Calculated results with some random noise added

diamond (C), sulfur replacing a carbon atom | approximate HSE06 | transition level above valence band (+2/+1) 2.44 eV